| Compound | Theory | Work per unit area to rigidly separate the interface [J/m^2] |
|---|---|---|
| Al(111)/PtSe₂ monolayer | ML-r2SCAN+rVV10 | 0.68 |